# Surrogate-model predictions for possibly hypothetical materials (not simulated directly)

Formula & Symmetry & Method & Result \\
\hline
Ge$_{5}$Te$_{4}$S & #9 & ML-r²SCAN+rVV10 & cohesive energy (E$_{coh}$) 3.39 eV atom⁻¹ \\
Cu$_{11}$Nb$_{6}$O$_{26}$ & #2 & ML-hybrid DFT (HSE06) & predicted E$_{g}$ (direct) 3.13 eV \\
Mg$_{3}$Ni$_{20}$B$_{6}$ & #225 & ML-DFT (r2SCAN) & shear sound velocity 3.53 km/s \\
CsBiTe2 & R-3m & ML-r²SCAN+rVV10 & phonon cut-off frequency ν$_{max}$ 144 1/cm \\